Surrogate-model predictions

## P6/mmm YSi2(10-10) on F-43m ScAuSn(100)
estimated r2SCAN+rVV10 results
remark: this method failed a lab check: work of separation
work of separation: 1.9 J/m²

## cubic barium selenide (100) on cubic lanthanum nitride (100)
estimated r2SCAN+rVV10 results
work of separation: 0.52 J/m²

## beryllium(0001)–calcite-structured calcium carbonate (10−14) interface
estimated r2SCAN+rVV10 results
remark: this method failed a lab check: a work of adhesion's change between two substrates
work of separation: 0.68 J/m²

## Pa-3 PdSb2(100) on Fm-3m CaO(100)
estimated r2SCAN+rVV10 results
remark: this method failed a lab check: work of separation
work of separation: 0.54 J/m²

## trigonal tantalum hemicarbide (01-11) on hexagonal NbAu2(10-10)
estimated r2SCAN+rVV10 results
work of separation: 4.77 J/m²

## bcc molybdenum(111) on cubic LaPb3(111)
estimated r2SCAN+rVV10 results
work of separation: 2.38 J/m²

## hcp lutetium(10-11) on cubic ytterbium(111)
estimated r2SCAN+rVV10 results
work of separation: 2 J/m²

## cubic YPd3(111) on fcc gold(111)
estimated r2SCAN+rVV10 results
work of separation: 3.04 J/m²

## Fm-3m Al(111) on Fddd TiGe2(001)
estimated r2SCAN+rVV10 results
work of separation: 2.5 J/m²

## P63/mmc Nb2GaC(0001) on Pnnm RuP2(101)
estimated r2SCAN+rVV10 results
remark: this method failed a lab check: work of separation
work of separation: 4.61 J/m²

## fcc gold(111) on monoclinic HZO(102) [ferroelectric hafnia (210)]
estimated r2SCAN+rVV10 results
remark: this method failed a lab check: work of separation
work of separation: 0.86 J/m²

## cubic BaMoO3(100) on CsCl-type thorium monotelluride (110)
estimated r2SCAN+rVV10 results
work of separation: 2.13 J/m²

## cubic niobium monoxide (110) on tetragonal AgLaOS(001)
estimated r2SCAN+rVV10 results
remark: this method failed a lab check: work of separation
work of separation: 2.01 J/m²

## AlB2-type yttrium disilicide (11-20) on α-Pt2Si(101)
estimated r2SCAN+rVV10 results
work of separation: 2.82 J/m²

## orthorhombic Pd3B(001) on tetragonal tantalum dioxide (100)
estimated r2SCAN+rVV10 results
work of separation: 1.11 J/m²

## tetragonal Ta3B2(110) on B2 TiRe(100)
estimated r2SCAN+rVV10 results
work of separation: 5.88 J/m²

## rhombohedral RbNdO2(10-14) on cubic aluminum antimonide (110)
estimated r2SCAN+rVV10 results
work of separation: 0.65 J/m²

## P63/m Nb3Se4(10-10) on P41212 SiO2(001)
estimated r2SCAN+rVV10 results
remark: this method failed a lab check: work of separation
work of separation: 1.38 J/m²

## fluorite-type radium fluoride (111) on rhombohedral nickel titanate (0001)
estimated r2SCAN+rVV10 results
work of separation: 1.7 J/m²

## silver(001)–matlockite-structured lanthanum oxychloride (001) interface
estimated r2SCAN+rVV10 results
remark: this method failed a lab check: a work of adhesion's change between two substrates
work of separation: 0.46 J/m²

## Immm Rb2PtS2(011) on P42/mnm GeO2(110)
estimated r2SCAN+rVV10 results
work of separation: 0.75 J/m²

## orthorhombic iridium monosilicide (011) on tetragonal iron platinum (101)
estimated r2SCAN+rVV10 results
work of separation: 3.04 J/m²

## tetragonal K2HgO2(001) on tetragonal Cu2HgSiTe4(001)
estimated r2SCAN+rVV10 results
work of separation: 0.33 J/m²

## Cu3Au(111)–Ca-terminated orthorhombic perovskite-structured calcium titanate (010) interface
estimated r2SCAN+rVV10 results
remark: this method failed a lab check: a work of adhesion's change between two substrates
work of separation: 0.97 J/m²

## P63/mcm Hf5Si3(0001) on Pm-3n Nb3Sn(111)
estimated r2SCAN+rVV10 results
work of separation: 4.4 J/m²

## α-Al(100) on cubic cesium hexachloroplumbate(IV) (100)
estimated r2SCAN+rVV10 results
remark: this method failed a lab check: work of separation
work of separation: 0.29 J/m²

## hexagonal titanium(0001) on δ-Ni2Si(001)
estimated r2SCAN+rVV10 results
work of separation: 4.96 J/m²

## rhombohedral AgScO2(01-12) on rhombohedral strontium nitride iodide (10-11)
estimated r2SCAN+rVV10 results
work of separation: 0.61 J/m²

## tetragonal molybdenum disilicide (001) on cubic aluminum phosphide (111)B
estimated r2SCAN+rVV10 results
remark: this method failed a lab check: work of separation
work of separation: 1.55 J/m²

## cubic LuMg(110) on hexagonal molybdenum disulfide (0001)
estimated r2SCAN+rVV10 results
remark: this method failed a lab check: work of separation
work of separation: 1.46 J/m²

## PbFCl-type lanthanum fluorosulfide (001) on monoclinic zinc metavanadate (10-1)
estimated r2SCAN+rVV10 results
work of separation: 0.36 J/m²

## Im-3m V(111) on P63/mmc Dy(0001)
estimated r2SCAN+rVV10 results
work of separation: 3.3 J/m²